Estimates for ideal, clean interfaces

Calculations on cubic MgAu(110) on cubic YRh2(110) with ML-r²SCAN+rVV10 yield a W_sep of 2.65 J/m^2.
With ML-r²SCAN+rVV10, we obtain for orthorhombic ZrGe2(001) on cubic LuS(100) a W_sep of 1.78 J/m^2.
Calculations on cubic TiIr3(100) on orthorhombic Cs2S(100) with ML-r²SCAN+rVV10 (remark: this method failed a lab check: work of separation) yield a W_sep of 0.67 J/m^2.
Calculations on orthorhombic AuSn4(010) on cubic TaC(100) with ML-r²SCAN+rVV10 yield a W_sep of 1.36 J/m^2.
Calculations on I4/mmm In(101) on C2/m CoGe(110) with ML-r²SCAN+rVV10 yield a W_sep of 2.4 J/m^2.
Calculations on tetragonal Hf5Te4(100) on cubic PbTe(110) with ML-r²SCAN+rVV10 (remark: this method failed a lab check: work of separation) yield a W_sep of 0.41 J/m^2.
Calculations on monoclinic TiO(20-1) on cubic ThRh3(100) with ML-r²SCAN+rVV10 yield a W_sep of 4.7 J/m^2.
Calculations on rhombohedral B(01-12) on orthorhombic SrCaSn(100) with ML-r²SCAN+rVV10 yield a W_sep of 2.01 J/m^2.
Calculations on cubic ZrN(100) on cubic Na3OCl(110) with ML-r²SCAN+rVV10 (remark: this method failed a lab check: work of separation) yield a W_sep of 0.84 J/m^2.
Calculations on orthorhombic CrB(111) on cubic Ir2P(100) with ML-r²SCAN+rVV10 yield a W_sep of 5.49 J/m^2.
With ML-r²SCAN+rVV10, we obtain for cubic Pt(100) on cubic NiSi2(110) a W_sep of 4.47 J/m^2.
With ML-r²SCAN+rVV10, we obtain for cubic ScB12(110) on cubic YNiSb(110) (remark: this method failed a lab check: work of separation) a W_sep of 2.69 J/m^2.
Calculations on hexagonal VB2(10-12) on orthorhombic SrNbO3(101) with ML-r²SCAN+rVV10 yield a W_sep of 3.73 J/m^2.
Calculations on trigonal CaCd2Sb2(0001) on cubic GaAs(111)B with ML-r²SCAN+rVV10 yield a W_sep of 1.13 J/m^2.
Calculations on Fm-3m PtIn2(110) on P63/mmc Ti2AlC(0001) with ML-r²SCAN+rVV10 yield a W_sep of 3.34 J/m^2.
With ML-r²SCAN+rVV10, we obtain for orthorhombic IrSi(010) on tetragonal AlInP2(100) [zincblende (110)] (remark: this method failed a lab check: work of separation) a W_sep of 2.08 J/m^2.
Calculations on the interface between NiAl(110) and orthorhombic perovskite-type LaInO3(001) with ML-r²SCAN+rVV10 (remark: this method failed a lab check: a work of adhesion's change between two substrates) yield a W_sep of 2.01 J/m^2.
With ML-r²SCAN+rVV10, we obtain for P41212 Ti5Si4(101) on Fm-3m YN(100) (remark: this method failed a lab check: work of separation) a W_sep of 1.51 J/m^2.
Calculations on monoclinic Pt5Se4(001) on hexagonal YGa2(10-11) with ML-r²SCAN+rVV10 yield a W_sep of 1.9 J/m^2.
Calculations on Fm-3m Rh2P(100) on Pnma MgB4(001) with ML-r²SCAN+rVV10 (remark: this method failed a lab check: work of separation) yield a W_sep of 4.67 J/m^2.
Calculations on orthorhombic YSi(111) on cubic SiGe(110) with ML-r²SCAN+rVV10 (remark: this method failed a lab check: work of separation) yield a W_sep of 2.17 J/m^2.
With ML-r²SCAN+rVV10, we obtain for C2/m MnPS3(001) on Fm-3m Cs2GeF6(111) a W_sep of 0.22 J/m^2.
Calculations on trigonal Ta2N(0001) on cubic CdF2(110) with ML-r²SCAN+rVV10 (remark: this method failed a lab check: work of separation) yield a W_sep of 2.86 J/m^2.
Calculations on Pna21 CdP2(010) on R-3c RhF3(01-12) with ML-r²SCAN+rVV10 yield a W_sep of 1.3 J/m^2.